Machine-learning estimates, not calculations

TaS3(10-1)/RbNdS2(10-14) junction / ML-predicted r2SCAN+rVV10 (remark: this method failed a lab check: work of separation) / work of separation (WoS) 0.36 J/m²
Fm-3m Au(100) on I4/mcm W2B(211) / ML-predicted r2SCAN+rVV10 / work of separation (WoS) 3.29 J/m²
Fd-3m YPt2(100) on R-3m HgIn(10-14) / ML-predicted r2SCAN+rVV10 / work of separation (WoS) 2.35 J/m²
TiAl(001)/Ba2PbO4(110) junction / ML-predicted r2SCAN+rVV10 (remark: this method failed a lab check: work of separation) / work of separation (WoS) 4.76 J/m²
cubic CdS(100)/Ba2NF(10-14) junction / ML-predicted r2SCAN+rVV10 / work of separation (WoS) 1.19 J/m²
CaAg(111)/YPt3(110) junction / ML-predicted r2SCAN+rVV10 / work of separation (WoS) 3.31 J/m²
I41/amd WB(001) on Pm-3m YAg(100) / ML-predicted r2SCAN+rVV10 / work of separation (WoS) 3.69 J/m²
Ti3SiC2(0001)/YH2(111) junction / ML-predicted r2SCAN+rVV10 / work of separation (WoS) 2.39 J/m²
Pm-3m TiRe(110) on P4/mmm FePt(101) / ML-predicted r2SCAN+rVV10 / work of separation (WoS) 4.78 J/m²
K2PtCl4(001)/Zr3GeO8(001) junction / ML-predicted r2SCAN+rVV10 / work of separation (WoS) 0.28 J/m²
Cmcm YSi(010) on Fm-3m Ag(110) / ML-predicted r2SCAN+rVV10 / work of separation (WoS) 2.3 J/m²
TiIr3(111)/CrB(021) junction / ML-predicted r2SCAN+rVV10 / work of separation (WoS) 5.74 J/m²